# Approximate values from a learned model for real and hypothetical materials (not simulated directly)

1. Mn2FeNi9 (P4/mmm, tetragonal): ML-r2SCAN solar absorptance αs (opaque) 35.7 %